formula & method & interface energy per unit area [J/m2] \\
\hline
AlSb(001)–Ti$_5$Sn$_3$ interface & ML-r2SCAN & 0.52 \\
BAs(110)–TiAl$_3$ interface & ML-r2SCAN & 1.26 \\